These notes report only estimates from a machine-learned model of what the named methods would give, not calculations or measurements. Some random noise has been added.

The ML-predicted HSE06 binding energy (drop in energy from two distant neutral defects to one neutral pair) for one As atom in place of a host W atom immediately neighbouring the C_Se substitutional defect in monolayer WSe2 is about 0.9 eV.
Our ML-predicted HSE06 estimate of the neutral-pair binding energy for substitutional Bi on the Se site immediately neighbouring the Se vacancy in zinc-blende ZnSe is about 2.4 eV.
[ML-predicted HSE06] The binding energy (separated minus paired, all defects neutral) for a complex of the Bi_O substitutional defect and a single Se atom replacing O at nearest-neighbour separation in polar orthorhombic HfO2 is 0.21 eV.
ML-predicted HSE06 predicts the neutral complex binding energy for a single Cu interstitial immediately neighbouring Ga occupying one Al site in α-Al2O3 to be 0.9 eV.
Property: neutral-pair binding energy (positive when the pair is more stable than its separate neutral parts); system: the nearest-neighbour pair of one In atom in place of a host Ca atom and one C atom in an interstitial position in CaF2 (Fm-3m); ML-predicted HSE06 value: 5.2 eV.
When the defect formed when a vacancy on the As sublattice captures the Fe interstitial in zinc-blende BAs (remark: all defects neutral) is treated with ML-predicted HSE06, the pair binding energy is 4.56 eV.
Within ML-predicted HSE06, the defect-defect binding energy for the In_Zn substitutional defect paired with substitutional H on the O site at nearest-neighbour distance in ZnO (remark: all defects neutral) comes to 0.49 eV.
Note that the ML-predicted HSE06 pair dissociation energy (energy needed to split the neutral pair into isolated neutral defects) for one Cr atom in an interstitial position and an extra Na atom between lattice sites in adjacent positions in the ZnSe lattice is 0.63 eV.
At the ML-predicted HSE06 level, the defect binding energy (pair and separate parts all uncharged, positive means bound) for the 1NN complex of interstitial Mn with Y substituting for Hf in monoclinic HfO2 is about 4.94 eV.
The ML-predicted HSE06 data give the binding energy (separated minus paired, all defects neutral) for the first-neighbour pair formed by substitutional Pd on the Mg site and a single vanadium interstitial in MgO (Fm-3m) as about 5.1 eV.
The short answer is that the ML-predicted HSE06 neutral binding energy (referenced to the two isolated neutral defects, positive if pairing is favoured) for the V_Ce defect in fluorite CeO2 after capturing an extra Hf atom between lattice sites is about 8.9 eV.
Going by ML-predicted HSE06, the pair binding strength (energy by which the neutral pair lies below its separate neutral constituents) for the Ag_i defect paired with interstitial Mo at nearest-neighbour distance in BAs (F-43m) should be 1.0 eV.
Based on ML-predicted HSE06, the pair binding energy (neutral charge states, negative if unbound) for SiC (F-43m) containing one Al atom in place of a host Si atom and a single Br atom replacing C as nearest neighbours is estimated at 3.50 eV.
